Machine-learning estimates, not calculations

| crystal | space group | case | functional | remark | result |
|---|---|---|---|---|---|
| HfO2 | Pca21 | nearest-neighbor pair of a Ni interstitial and substitutional Li on the Hf sublattice | ML-predicted HSE06 | shallow levels aren't counted | E(-1/-2) − E_VBM 3.14 eV |
| cubic ZnSe | - | hafnium atom occupying a zinc site next to a Ta_Zn substitution | estimated HSE06 | - | pair binding energy (Hf_Zn(+1) + Ta_Zn(+1) → Hf_Zn–Ta_Zn(+2)) 0 eV |
| NiSi | Pnma | Ba_Si + V_Si complex, orthorhombic | ML-estimated r2SCAN | - | migration barrier 1.99 eV |
| fluorite CeO2 | - | complex of Mo at a Ce site and substitutional Y on the Ce sublattice | surrogate HSE06 | shallow levels aren't counted | +2/+1 ionization level above the VBM 0.55 eV |